{"formula": "InAs0.3125P0.6875/Al0.5Ga0.5As0.875Sb0.125 heterostructure (substrate: InP(001))", "xc": "ML-HSE06 + SOC", "remark": "this method failed a lab check", "conduction band lineup (second layer measured from the first layer) [eV]": 0.6}
{"formula": "MgS/Al0.25Ga0.75As heterostructure (substrate: Ge(110))", "xc": "ML-HSE06 + SOC", "remark": "this method failed a lab check", "conduction band lineup (second layer measured from the first layer) [eV]": -0.3}
{"formula": "Si0.84375Ge0.15625/Si0.34375Ge0.65625 heterostructure (substrate: GaAs0.4375P0.5625(001))", "xc": "ML-HSE06 + SOC", "remark": "this method failed a lab check", "conduction band lineup (second layer measured from the first layer) [eV]": 0.4}
{"formula": "Al0.9375Ga0.0625As/GaAs0.625P0.375 heterostructure (substrate: GaP(110))", "xc": "ML-HSE06 + SOC", "remark": "this method failed a lab check", "conduction band lineup (second layer measured from the first layer) [eV]": 0.5}
{"formula": "In0.625Al0.375As0.75P0.25/In0.8125Al0.0625Ga0.125As heterostructure (substrate: InP(001))", "xc": "ML-HSE06 + SOC", "remark": "this method failed a lab check", "conduction band lineup (second layer measured from the first layer) [eV]": -0.5}
{"formula": "In0.125Ga0.875P/AlAs0.6875P0.3125 on GaAs(001)", "xc": "ML-HSE06 + SOC", "remark": "this method failed a lab check", "conduction band lineup (second layer measured from the first layer) [eV]": -0.2}
{"formula": "In0.1875Al0.8125As/ZnTe heterostructure (substrate: GaSb(001))", "xc": "ML-HSE06 + SOC", "remark": "this method failed a lab check", "conduction band lineup (second layer measured from the first layer) [eV]": 0.6}
{"formula": "GaAs0.25Sb0.75/Al0.75Ga0.25As0.8125P0.1875 heterostructure (substrate: In0.375Ga0.625P(001))", "xc": "ML-HSE06 + SOC", "remark": "this method failed a lab check", "conduction band lineup (second layer measured from the first layer) [eV]": 0.0}
{"formula": "Zn0.625Cd0.375Te/CdS0.5625Se0.4375 heterostructure (substrate: Zn0.75Cd0.25Te(001))", "xc": "ML-HSE06 + SOC", "remark": "this method failed a lab check", "conduction band lineup (second layer measured from the first layer) [eV]": -1.0}
{"formula": "AlAs0.6875P0.3125/Al0.25Ga0.75As0.875P0.125 heterostructure (substrate: Ge(110))", "xc": "ML-HSE06 + SOC", "remark": "this method failed a lab check", "conduction band lineup (second layer measured from the first layer) [eV]": 0.2}
{"formula": "Si0.59375Ge0.40625/Si0.3125Ge0.6875 heterostructure (substrate: Si0.75Ge0.25(001))", "xc": "ML-HSE06 + SOC", "remark": "this method failed a lab check", "conduction band lineup (second layer measured from the first layer) [eV]": 0.1}
{"formula": "Hg0.3125Zn0.6875S0.125Se0.875/In0.6875Al0.25Ga0.0625As0.9375Sb0.0625 on In0.625Al0.375As(001)", "xc": "ML-HSE06 + SOC", "remark": "this method failed a lab check", "conduction band lineup (second layer measured from the first layer) [eV]": 0.1}